Machine-learning estimates, not calculations

1. m-HfO2, complex of B at the Hf position and Mg at the Hf position: ML-estimated HSE06 pair binding energy (B_{Hf}^{•} + Mg_{Hf}^{×} → (B_{Hf}–Mg_{Hf})^{•}, energy cost of separating the pair) 1.53 eV
2. beta-Si3N4, complex of Fe at the Si position and an interstitial Be atom: ML-predicted HSE06 pair binding energy (neutral pair from neutral constituents, energy cost of separating the pair) 5.14 eV